Estimates, from a fitted model

Columns: ML-estimated Debye characteristic temperature [kelvin]; ML-estimated highest phonon frequency [cm⁻¹]
Ca3Co4Ge4: 342, 309
Mg0.95SbPd1.25Pb0.05: 265, 245
CrAs3Se6: 199, 300
Pt2Ru: 356, 208
V0.6Nb0.4: 313, 308
Ir0.493Sn0.087Pd0.36Se2 (Pa-3): 225, 265
Sr2CuTe0.58W0.42O6: 397, 811
Re3Ge6.9Ga0.1: 426, 279